# Learned estimates of DFT results for possibly hypothetical materials

a-Ti–Ni–B (24 at.% Ti, 23 at.% Ni and 53 at.% B) by ML-DFT-r2SCAN (remark: a learned potential made the glass) → volumetric mass density 5.74 g cm⁻³
a-HfScOx (Hf:Sc = 78:22) by ML-r2SCAN+rVV10 (remark: a learned potential made the glass) → volumetric mass density 8.45 g cm⁻³
a-Zr–Te–Se–S (19 at.% Zr, 16 at.% Te, 49 at.% Se and 16 at.% S) by ML-r2SCAN+rVV10 (remark: a learned potential made the glass) → volumetric mass density 4.64 g cm⁻³
a-Si-Hf-O-N (cation ratio Si:Hf = 75:25, N/(N+O) = 0.6) by ML-r2SCAN+rVV10 (remark: a learned potential made the glass) → volumetric mass density 4.71 g cm⁻³